Surrogate-model predictions (not simulated directly)

According to ML-HSE06 + SOC, GaSb/Al0.8125Ga0.1875As0.5P0.5 on GaAs(001) (remark: this method failed a lab check) has a CBM of the second layer relative to the first layer of -0.18 eV.
According to ML-r2SCAN, a (001)-oriented surface of tetragonal yttrium bismuth vanadium oxide (YBiV2O8) (space group #119) has an ionization potential of 7.45 eV.
According to ML-HSE06, amorphous Al58Sb37La5 oxynitride with 15% N (remark: a learned potential made the glass) has a predicted energy gap including band tails of 3.47 eV.
At the ML-r2SCAN level, trigonal palladium indium antimonide (Pd6InSb2) (space group #164) shows a plasma energy of 5.37 eV.
At the ML-HSE06 level, orthorhombic WPbO3F2 (space group #40) (remark: without LO-TO splitting) shows an ω_max(Γ) of 983 cm-1.
At the ML-r2SCAN+U level, brownmillerite FeMnCa2O5 (remark: without LO-TO splitting) shows an ω_max(Γ) of 741 cm-1.
At the ML-r2SCAN level, orthorhombic intermetallic Pd6Cu5Ag (space group #65) shows a plasma energy of 5.64 eV.
According to ML-r2SCAN+rVV10, C16H30Fe2N2O2 (space group P-1) has a me* of 11.4 m_0.
According to ML-r2SCAN+rVV10, rhombohedral calcium hafnium antimonide (CaHfSb2) (space group #166) has a predicted Eg of 0.00 eV.
According to ML-HSE06, orthorhombic MnAg2SiS4 (space group #31) has a predicted Eg of 2.85 eV.
At the ML-r2SCAN level, a film of In3Cu on a-HfO2, interfacial oxygen 2 nm⁻² (remark: a learned potential made the glass) shows an unrelaxed work of separation of 1.55 J m⁻².
According to ML-r2SCAN+U and HSE06, LaHfP3O11 (space group P4/n) has an electronic contribution to the dielectric constant of 2.93.
According to ML-r2SCAN+rVV10 with HSE06 band edges, Pnma YScO3 (110)/Pnma TcP3 (100) has a VBM of the film relative to the substrate of -2.89 eV.
According to ML-r2SCAN, orthorhombic tungsten hydride (WH) (space group #67) has a bulk modulus of 280 GPa.
According to ML-HSE06 + SOC, the AlGaN (18.75% Al)–In0.25Al0.6875Ga0.0625N heterointerface, (10−10) orientation, at the in-plane lattice constant of GaN (remark: this method failed a lab check) has a VBM of the first layer relative to the second layer of 0.08 eV.
According to ML-r2SCAN+rVV10, Si0.75P0.19Lu0.06O2.06 glass (remark: a learned potential made the glass) has an energy of formation ΔEf of -2.87 eV atom⁻¹.
According to ML-r2SCAN+rVV10 with HSE06 band edges, a selenium self-interstitial (Se_{i}) in hexagonal cesium yttrium selenide (CsYSe2) (space group #194) (at the chemical potential limit most favorable to the defect) (remark: further charges may be stable) has a formation energy with the Fermi level at midgap of 1.53 eV.
At the ML-r2SCAN level, AlSb (110) covered by Zr3Au shows an interface energy of 0.21 J m⁻².
According to ML-r2SCAN+rVV10, La0.76Si0.24O1.62 glass (remark: a learned potential made the glass) has an elastic modulus of 79 GPa.
At the ML-r2SCAN+rVV10 and PBEsol+U level, triclinic Cs8Lu2ZnSi2Sn2Se16 (space group #1) shows a low-frequency dielectric constant of 9.2.
According to ML-r2SCAN+rVV10 with HSE06 band edges, Au (111)/ThO2 (110) has a φBn of 4.31 eV.
At the ML-r2SCAN level, monoclinic calcium beryllium nitride (CaBe8N6) (space group #12) shows a me* of 0.62 m_0.
According to ML-r2SCAN+rVV10, monoclinic C2H5K2NO5Se2 (space group #14) has a me* of 1.74 m_0.
At the ML-r2SCAN+rVV10 level, I4/mmm Mn2Au (001) on P213 RuSi (110), fit 2 (remark: this method failed a lab check) shows a work of separation (WoS) of 3.52 J m⁻².
According to ML-r2SCAN+rVV10, Al0.46Hf0.29La0.25O1.65 glass (remark: a learned potential made the glass) has a mass density of 6.06 g cm⁻³.
At the ML-r2SCAN+U level, Ca5Y2Mn6Ir2O24 (space group Pmn21) shows a plasma energy of 1.10 eV.
At the ML-r2SCAN+rVV10 level, Mg3H4O (space group Cmcm) shows a formation energy of -0.93 eV atom⁻¹.
According to ML-r2SCAN+rVV10 with HSE06 band edges, 1L-GeS/Re (10-10) (remark: this method failed a lab check) has a φBn of 0.81 eV.
According to ML-r2SCAN, Fe0.85B0.08Zr0.07 glass (remark: a learned potential made the glass; the modulus is about 15% above a fully relaxed glass's) has an elastic modulus of 140 GPa.
At the ML-r2SCAN+rVV10 level, I4/mcm W2B(001) on R-3m BaGeF6(01-12) (remark: this method failed a lab check) shows a work of separation (WoS) of 0.79 J m⁻².
According to ML-r2SCAN, amorphous Fe85Nb7Na5Hf3 (remark: a learned potential made the glass) has a mass density of 7.60 g cm⁻³.
At the ML-r2SCAN level, Ca and Sb on each other's sites in Ca4AuSb3 (space group Pnma) (charge: 0) shows a total energy change on exchanging the positions of two nearby atoms of 3.72 eV.